# Predictions of a model fitted to DFT for materials that may not exist (not simulated directly)

compound  symmetry  theory  result
PdPTe  Pbcn  ML-r²SCAN and r²SCAN+rVV10  static relative permittivity 16.3
MnTcN  P63mc  ML-DFT-r2SCAN  plasma frequency 2.70 eV